a-Hf0.7Ge0.3O2/Ge insulator-semiconductor interface by ML-r²SCAN with hybrid band edges (remark: a learned potential made the glass; this method failed a lab check) => conduction-band edge of Hf0.7Ge0.3O2 above that of Ge 2.42 eV
a-Nb0.7Al0.3O2.2/InP insulator-semiconductor interface by ML-r²SCAN with hybrid band edges (remark: a learned potential made the glass; this method failed a lab check) => conduction-band edge of Nb0.7Al0.3O2.2 above that of InP 1.58 eV
a-B0.9Ta0.1O1.6/Ge7Sn insulator-semiconductor interface by ML-r²SCAN with hybrid band edges (remark: a learned potential made the glass; this method failed a lab check) => conduction-band edge of B0.9Ta0.1O1.6 above that of Ge7Sn 3.74 eV
a-B0.7Hf0.3O1.65/InP insulator-semiconductor interface by ML-r²SCAN with hybrid band edges (remark: a learned potential made the glass; this method failed a lab check) => conduction-band edge of B0.7Hf0.3O1.65 above that of InP 3.90 eV
a-B2Si2O7/1L-MoSe2 insulator-semiconductor interface by ML-r²SCAN with hybrid band edges (remark: a learned potential made the glass; this method failed a lab check) => conduction-band edge of B2Si2O7 above that of MoSe2 3.07 eV
a-La0.7B0.3O1.5/InP insulator-semiconductor interface by ML-r²SCAN with hybrid band edges (remark: a learned potential made the glass; this method failed a lab check) => conduction-band edge of La0.7B0.3O1.5 above that of InP 2.93 eV
a-Ga0.6Hf0.4O1.7/4H-SiC insulator-semiconductor interface by ML-r²SCAN with hybrid band edges (remark: a learned potential made the glass; this method failed a lab check) => conduction-band edge of Ga0.6Hf0.4O1.7 above that of 4H-SiC -0.08 eV
a-Ta0.9Si0.1O2.45/Si insulator-semiconductor interface by ML-r²SCAN with hybrid band edges (remark: a learned potential made the glass; this method failed a lab check) => conduction-band edge of Ta0.9Si0.1O2.45 above that of Si 0.63 eV
a-B0.8Al0.2O1.5/GaN insulator-semiconductor interface by ML-r²SCAN with hybrid band edges (remark: a learned potential made the glass; this method failed a lab check) => conduction-band edge of B0.8Al0.2O1.5 above that of GaN 4.51 eV
a-GaO1.29N0.14/4H-SiC insulator-semiconductor interface by ML-r²SCAN with hybrid band edges (remark: a learned potential made the glass; this method failed a lab check) => conduction-band edge of Ga1O1.29N0.14 above that of 4H-SiC -1.13 eV
a-P0.7Mg0.3O2.05/GaN insulator-semiconductor interface by ML-r²SCAN with hybrid band edges (remark: a learned potential made the glass; this method failed a lab check) => conduction-band edge of P0.7Mg0.3O2.05 above that of GaN 4.45 eV
a-Ga2Si2O7/SiGe3 insulator-semiconductor interface by ML-r²SCAN with hybrid band edges (remark: a learned potential made the glass; this method failed a lab check) => conduction-band edge of Ga2Si2O7 above that of SiGe3 1.68 eV
a-Ti0.9P0.1O2.05/Si3Ge insulator-semiconductor interface by ML-r²SCAN with hybrid band edges (remark: a learned potential made the glass; this method failed a lab check) => conduction-band edge of Ti0.9P0.1O2.05 above that of Si3Ge 0.45 eV
a-Ho0.8Zr0.2O1.37N0.15/4H-SiC insulator-semiconductor interface by ML-r²SCAN with hybrid band edges (remark: a learned potential made the glass; this method failed a lab check; 4f levels left out) => conduction-band edge of Ho0.8Zr0.2O1.37N0.15 above that of 4H-SiC 0.06 eV
a-Hf0.8Sc0.2O1.9/1L-MoSe2 insulator-semiconductor interface by ML-r²SCAN with hybrid band edges (remark: a learned potential made the glass; this method failed a lab check) => conduction-band edge of Hf0.8Sc0.2O1.9 above that of MoSe2 2.01 eV
a-Lu0.7Al0.3O1.5/1L-WS2 insulator-semiconductor interface by ML-r²SCAN with hybrid band edges (remark: a learned potential made the glass; this method failed a lab check) => conduction-band edge of Lu0.7Al0.3O1.5 above that of WS2 2.74 eV